# Surrogate-model predictions for materials that may not exist (not first-principles results)

When CdTe(100)/LuPO₄(110), fit 2 is calculated with ML-r²SCAN+rVV10 (remark: this method failed a lab check), the work of separation is 0.3 J/m². We ran ML-HSE06 hybrid DFT on trigonal Ir1 La2 Pd3 Sn2 (P3m1) and found that its predicted band gap Eg is 0.0 eV. We ran an ML model of a dielectric-dependent hybrid with spin–orbit coupling on the junction between β-Ga₁.₅In₀.₅O₃ and β-Ga₁.₇₅In₀.₂₅O₃ on β-In₀.₂₅Ga₁.₇₅O₃(010) (remark: this method failed a lab check) and found that its conduction band offset ΔEc (positive if lower in β-In₀.₅Ga₁.₅O₃) is 0.2 eV. We ran ML-r²SCAN+rVV10 on monolayer Bi2Se3 on Ga(010) and found that its work per unit area to rigidly separate the interface is 1.0 J/m². We ran ML-r2SCAN meta-GGA on a-ITZO (In:Sn:Zn = 63:22:15) (remark: a learned potential made the glass) and found that its static dielectric constant ε0 is 16. We ran ML-r²SCAN with HSE06's shift on amorphous Sc-doped SiO₂ (16 cation % Sc) (remark: a learned potential made the glass; this method failed a lab check) and found that its predicted optical gap E_opt from Tauc extrapolation is 6.4 eV. When the junction between Ga₀.₃₇₅In₀.₆₂₅As and AlAs on GaAs(110) is calculated with ML-HSE06 with spin–orbit coupling (remark: this method failed a lab check), the valence band offset ΔEv (positive if lower in AlAs) is 0.8 eV. We ran ML-HSEsol on monoclinic Cd24 Mg5 Se30 Sn1 (C2) and found that its enthalpy of formation is -0.8 eV/atom. When orthorhombic Ga9 Lu3 Pt2 (Immm) is calculated with ML-r2SCAN meta-GGA, the shear elastic modulus is 57 GPa. We ran ML-r²SCAN+rVV10 with HSE06 band edges on Rh(111) on top of ZnTiO₃(101̄4) (ilmenite structure) and found that its φBn is 1.8 eV. We ran ML-r²SCAN+rVV10 with HSE06 band edges on Ti(0001) on top of Li₃PO₄(110) (lithiophosphate structure) and found that its φBn is 3.2 eV. We ran ML-HSE06 hybrid DFT on interstitial Hg in Hg2ZnTe3 (Cc) (remark: further charges may be stable) and found that its trap level Et − Ev (0/+1) is 0.6 eV. When a vacant Ca site in orthorhombic Ca1 Hf1 I1 O6 (Pmm2) (defect formation energy minimized over growth conditions) is calculated with ML-r²SCAN with HSE06 band edges (remark: further charges may be stable), the formation energy with the Fermi level at midgap is 1.5 eV. When orthorhombic B5 Cu1 O10 Tb1 (Ibam) is calculated with ML-r2SCAN meta-GGA, the enthalpy of formation is -2.6 eV/atom. When GeMnFeTe3 (P21/m) is calculated with ML-r²SCAN+rVV10, the predicted band gap Eg is 0.0 eV. When rhombohedral Cs1 Ni1 O9 P3 (R3) is calculated with ML-r²SCAN+U, with HSE06's ε∞, the static εr is 5.2. We ran ML-r²SCAN+rVV10 on PtSe₂(0001)/HfC(100) (remark: this method failed a lab check) and found that its work of separation is 0.7 J/m². We ran ML-HSE06 hybrid DFT on LaLuO3 (R-3) and found that its electronic part of the relative permittivity (εel) is 3.9. When La(111) on top of In₂O₃(110) (bixbyite structure) is calculated with ML-r²SCAN+rVV10 (remark: this method failed a lab check), the work of separation is 3.2 J/m². We ran an ML model of the study of adsorption in HSE06+D4 (starting from r²SCAN+rVV10's structures) on the (114) tetragonal Au3 Ga1 In4 surface (I4/mmm) and found that its E_ads of CO (HSE06+D4) is -0.3 eV. We ran ML-r2SCAN meta-GGA on RhHf3S6 (R-3) and found that its αV/3 at 300 K is 11 10⁻⁶/K. When BaCu2Al5 (Immm) is calculated with ML-r2SCAN meta-GGA, the plasma energy ħω_p is 4.8 eV. When amorphous Fe90Lu10 oxide is calculated with ML-r²SCAN+rVV10 (remark: a learned potential made the glass), the tensile modulus is 104 GPa. When KMgAsO4 (R-3) is calculated with ML-r2SCAN meta-GGA, the ε∞ (r2SCAN) is 2.6. When Ge on Cu's site in Cu2BeGeSe4 (I-4) is calculated with ML-r²SCAN+rVV10 with HSE06 band edges (remark: further charges may be stable), the trap level Et − Ev (−1/0) is 1.3 eV. When the (01-18) surface of LaAuBi (R-3m) is calculated with ML-r2SCAN meta-GGA, the WF is 3.6 eV. We ran ML-r2SCAN meta-GGA on the (100) monoclinic K1 Li2 O6 Pu2 Rb1 surface (P2) and found that its ionisation energy is 1.9 eV. When the CdZnTe₂(001)–YIn interface is calculated with ML-r2SCAN meta-GGA, the interfacial energy is -0.8 J/m². When orthorhombic Al1 As3 Si1 (Pnma) is calculated with ML-r²SCANh, the static εr is 17. We ran an ML model of the study of adsorption in HSE06+D4 (starting from r²SCAN's structures) on the (012) surface of Li3Si4Ni3Ag2Sn4 (P21/m) and found that its energy change on hydrogen adsorption using the HSE06 hybrid functional with Grimme's D4 dispersion is -0.6 eV. We ran ML-r²SCAN+rVV10 with HSE06 band edges on the CoSi₂(110)/ML phosphorene contact (remark: this method failed a lab check) and found that its φBn is 0.6 eV. We ran ML-HSE06 hybrid DFT on BaFe3TeSe4 (R3m) and found that its predicted band gap Eg is 1.6 eV.